Estimated by a model fitted to DFT

[ML-predicted HSE06] monoclinic HfO2, Be_i-O_i complex: charge-conserving binding energy for Be_i(+2) + O_i(-2) → Be_i–O_i(0) = 1.69 eV
[ML-predicted HSE06] Si2N2O in Cmc21, Be on Si's site next to Ti on Si's site: binding energy (Fermi level at the valence band's top) = 0.5 eV
[estimated HSE06] bixbyite In2O3 in Ia-3, Hf substituting for In as a nearest neighbour of a single Te atom replacing O: binding energy (positive if they attract) (Hf_In(+1) + Te_O(+6) → Hf_In–Te_O(+7)) = -1.6 eV
[surrogate HSE06] zinc-blende GaAs, Be on Ga's site next to Na on Ga's site: charge-neutral pair binding energy = 0.4 eV
[ML-predicted HSE06] rutile SnO2, S at a site normally held by O directly beside Re occupying one Sn site: neutral binding energy = 0.23 eV
[ML-predicted r2SCAN] MoS2, Ba_i(+2), bulk 2H: rate-limiting migration barrier = 1.49 eV
[ML-HSE06 hybrid DFT] Si, substitutional vanadium adjacent to substitutional zinc: pair binding energy for neutral pair from neutral constituents (energy cost of separating the pair) = 1.57 eV
[estimated HSE06] α-GaN, vanadium at an interstitial site next to lithium at an interstitial site: binding energy for (Li_i-vanadium_i)^{4+} from Li_i^{+} + vanadium_i^{3+} (energy released on pairing) = -1.06 eV
[estimated HSE06] β-Ga2O3 in C2/m, interstitial N atom immediately neighbouring C substituting for O: fixed-charge binding energy (q = 0) = 1.67 eV
[ML-predicted HSE06] c-BN, interstitial Cl next to interstitial Cl: pair binding energy at total charge +1 = 1.25 eV
[ML-HSE06] monoclinic ZrO2, Hf substituting for Zr immediately neighbouring S occupying one O site: binding energy associated with Hf_Zr(0) + S_O(+4) → Hf_Zr–S_O(+4) = -0.01 eV
[estimated HSE06] rock-salt MgO, extra, interstitial chromium atom beside scandium on the magnesium site: binding energy at E_F = the valence band's top = -1.47 eV
[ML-r2SCAN] SnO in P4/nmm, W atom at an interstitial site in charge state +3, tetragonal: kinetic barrier to long-range diffusion = 1.26 eV
[ML-r2SCAN] Ge, diffusing Ga interstitials carrying total charge +3, diamond-cubic: hopping barrier for long-range diffusion = 0.66 eV
[ML-HSE06] wurtzite AlN, Cl_N-Ti_Al complex: stabilization energy of the pair in Cl_N(+2) + Ti_Al(0) → Cl_N–Ti_Al(+2) = 0.51 eV
[ML-HSE06] cubic BAs in F-43m, iodine substituting for arsenic paired with a sodium atom at an interstitial site (remark: shallow levels aren't counted): thermodynamic +3/+1 level above the valence band = 0.8 eV
[ML-r2SCAN] zinc-blende ZnTe, H in interstitial configuration, q = +1: migration enthalpy = 0.46 eV
[ML-r2SCAN] Cu, N_Cu + V_Cu complex, fcc: migration barrier = 1.06 eV
[estimated HSE06] zinc-blende GaP, nearest-neighbor pair of substitutional Zn on the Ga sublattice and substitutional Re on the Ga sublattice: binding energy (positive if they attract) (Re_Ga(-1) + Zn_Ga(-1) → Re_Ga–Zn_Ga(-2)) = -0.29 eV
[estimated r2SCAN] SiC, Cl_C bound to a nearest-neighbour C vacancy in charge state +3, 4H: kinetic barrier to long-range diffusion = 4.51 eV
[ML-estimated HSE06] InGaZnO4 in P2/m, Sc_In-W_Ga pair, an ordered alloy (remark: shallow levels aren't counted): ε(+2/+1) referenced to the valence band edge = 2.57 eV
[ML-HSE06] zinc-blende GaSb, extra F atom between lattice sites immediately neighbouring the Zn-on-Ga substitution: reaction energy gain for Zn_Ga(-1) + F_i(+1) → Zn_Ga–F_i(0) = 0.28 eV
[estimated HSE06] anatase TiO2, interstitial Li atom with F occupying one O site as its nearest neighbour: binding energy of the pair in charge state +2 = -0.1 eV
[ML-estimated r2SCAN] HfZrO4, interstitial Bi atom in the +3 charge state, ordered ferroelectric: long-range migration barrier = 1.91 eV